Machine-learning estimates for possibly hypothetical materials (not simulated directly)

formula; space group; functional; highest Γ-point LO phonon wavenumber [cm-1]
Na2ZrBr4Cl2; R3; ML-r2SCAN+rVV10; 317